Estimated by a model fitted to DFT

When CdSnP2(100) (I-42d)/Ga2O3(100) (C2/m) is calculated with ML-predicted r²SCAN+rVV10, the separation work is 0.3 J/m^2.

When V2AlC(0001) (P6_3/mmc)/Pt2Ge(10-11) (P-62m) is calculated with ML-predicted r²SCAN+rVV10, the separation work is 4.8 J/m^2.

We ran ML-predicted r²SCAN+rVV10 on Fm-3m Cu(111) on Pm-3m HoMg(110) and found that its separation work is 2.8 J/m^2.

We ran ML-predicted r²SCAN+rVV10 on YSi2(103) (I4_1/amd)/CoSi2(110) (Fm-3m) and found that its separation work is 2.3 J/m^2.

We ran ML-predicted r²SCAN+rVV10 on WN(10-10) (P-6m2)/WS2(0001) (P6_3/mmc) (remark: this method failed a lab check: work of separation) and found that its separation work is 0.4 J/m^2.

We ran ML-predicted r²SCAN+rVV10 on NdCd(100) (Pm-3m)/HoTl(111) (Pm-3m) and found that its separation work is 2.1 J/m^2.

When HfN(100) (Fm-3m)/NiSi(001) (Pnma) is calculated with ML-predicted r²SCAN+rVV10, the separation work is 2.6 J/m^2.

When NaInSe2(10-14) (R-3m)/PbTiO3(100) (P4mm) is calculated with ML-predicted r²SCAN+rVV10, the separation work is 1.1 J/m^2.